{"formula": "Ga2 Li3 O6 Y1", "sg": "P-31m, No. 162", "xc": "ML-r2SCAN+U", "largest frequency gap in the phonon band structure [cm^-1]": 6}
{"formula": "As4 Ge3", "sg": "P-43m, No. 215", "xc": "ML-r²SCAN", "largest frequency gap in the phonon band structure [cm^-1]": 16}
{"formula": "Ge2 In2 O7", "sg": "Fd-3m, No. 227", "xc": "ML-r²SCAN", "largest frequency gap in the phonon band structure [cm^-1]": 11}
{"formula": "Ag4 Sc10 Ti7", "sg": "P-6m2, No. 187", "xc": "ML-r²SCAN", "largest frequency gap in the phonon band structure [cm^-1]": 3}